Estimates for ideal, clean interfaces

Hf5Si3(10-11) [P63/mcm] deposited on Au(110) [Fm-3m] by surrogate r2SCAN+rVV10 -> W_sep 3.8 J/m²
BaO2(001) [I4/mmm] deposited on BaTe3(001) [P-421m] by surrogate r2SCAN+rVV10 -> W_sep 0.2 J/m²
Im-3m Nb(110) on P-4m2 Ga2AsP(112) [zincblende (110)] by surrogate r2SCAN+rVV10 (remark: this method failed a lab check: work of separation) -> W_sep 2.6 J/m²
C2/m TaSb2(001) on P63/mmc Ta2GaC(0001) by surrogate r2SCAN+rVV10 -> W_sep 4.3 J/m²
TaO2(110) [P42/mnm] deposited on ZrTe(10-10) [P-6m2] by surrogate r2SCAN+rVV10 -> W_sep 0.5 J/m²
Hf5Ge3(10-10) [P63/mcm] deposited on ZrW2(110) [Fd-3m] by surrogate r2SCAN+rVV10 -> W_sep 6.2 J/m²
Fm-3m Ir(110) on Fd-3m LuRh2(100) by surrogate r2SCAN+rVV10 -> W_sep 5 J/m²
Cmcm Hf3AlN(021) on C2/c Ta2O5(110) by surrogate r2SCAN+rVV10 (remark: this method failed a lab check: work of separation) -> W_sep 2.2 J/m²
Pa-3 PdAs2(110) on I-42d CdSnP2(110) by surrogate r2SCAN+rVV10 (remark: this method failed a lab check: work of separation) -> W_sep 1.3 J/m²
FeAs2(010) [Pnnm] deposited on SrMnO3(110) [Pm-3m] by surrogate r2SCAN+rVV10 -> W_sep 1.3 J/m²
WB2(0001) [P63/mmc] deposited on NbB2(10-11) [P6/mmm] by surrogate r2SCAN+rVV10 -> W_sep 5.1 J/m²
Fm-3m ThN(111) on P-3m1 La2O2Se(01-11) by surrogate r2SCAN+rVV10 (remark: this method failed a lab check: work of separation) -> W_sep 1.3 J/m²
CdSe(11-20) [P63mc] deposited on HfZrO4(001) [P21] [ferroelectric hafnia (100)] by surrogate r2SCAN+rVV10 -> W_sep 0.6 J/m²
WB(112) [I41/amd] deposited on Au(100) [Fm-3m] by surrogate r2SCAN+rVV10 -> W_sep 2.7 J/m²
MgAu(110) [Pm-3m] deposited on SrHg(110) [Pm-3m] by surrogate r2SCAN+rVV10 -> W_sep 1.5 J/m²
CdGeAs2(100) [I-42d] deposited on ZnSnAs2(100) [I-42d] by surrogate r2SCAN+rVV10 -> W_sep 1 J/m²
Sc(0001) deposited on rutile-type SiO2(100) by surrogate r2SCAN+rVV10 (remark: this method failed a lab check: a work of adhesion's change between two substrates) -> W_sep 2.1 J/m²
InAs(110) [F-43m] deposited on IrAs3(110) [Im-3] by surrogate r2SCAN+rVV10 -> W_sep 1.4 J/m²
LaPd3(100) [Pm-3m] deposited on Li(110) [Im-3m] by surrogate r2SCAN+rVV10 -> W_sep 2.9 J/m²
Sb2S3(100) [Pnma] deposited on LaGaO3(001) [Pnma] by surrogate r2SCAN+rVV10 -> W_sep 0.4 J/m²
TiC(100) [Fm-3m] deposited on PrB6(111) [Pm-3m] by surrogate r2SCAN+rVV10 -> W_sep 1.8 J/m²
Fe2B(101) [I4/mcm] deposited on LaSeF(10-10) [P63/mmc] by surrogate r2SCAN+rVV10 (remark: this method failed a lab check: work of separation) -> W_sep 0.8 J/m²
Co2MnSn(111) [Fm-3m] deposited on CuS(0001) [P63/mmc] by surrogate r2SCAN+rVV10 -> W_sep 2.8 J/m²
I-42d AgAlTe2(110) on Cmcm BaZnOS(110) by surrogate r2SCAN+rVV10 -> W_sep 1 J/m²
TiAl(101) deposited on B-ended HfB2(0001) by surrogate r2SCAN+rVV10 (remark: this method has passed no lab check, and failed one on pairs that react) -> W_sep 5.3 J/m²
Co2FeSi(110) [Fm-3m] deposited on SrTiN2(001) [P4/nmm] by surrogate r2SCAN+rVV10 (remark: this method failed a lab check: work of separation) -> W_sep 1.7 J/m²
P-4m2 Ga2AsP(100) [zincblende (110)] on F-43m GaP(110) by surrogate r2SCAN+rVV10 -> W_sep 2.1 J/m²
Pnma HfSi(210) on Pm-3m AuZn(100) by surrogate r2SCAN+rVV10 -> W_sep 2.3 J/m²
Mo3Si(110) [Pm-3n] deposited on PrH2(110) [Fm-3m] by surrogate r2SCAN+rVV10 -> W_sep 2.8 J/m²
Sn(100) [I41/amd] deposited on SrTiO3(100) [Pm-3m] by surrogate r2SCAN+rVV10 (remark: this method failed a lab check: work of separation) -> W_sep 0.6 J/m²
BaAg2(011) [Imma] deposited on Pd4Se(110) [P-421c] by surrogate r2SCAN+rVV10 -> W_sep 2.4 J/m²
Bi2Se3(0001) [R-3m] deposited on BN(0001) [P63/mmc] by surrogate r2SCAN+rVV10 -> W_sep 0.3 J/m²